Neural-network predictions for possibly hypothetical materials (not simulated directly)

Ga2Se3 (space group P61), (10-11) surface / ML-DFT (r2SCAN) / ionization potential: 5.90 eV
ScCu₃O₆ (001) surface (space group C2/m, monoclinic) / ML-r2SCAN+U+rVV10 / ionization potential: 7.46 eV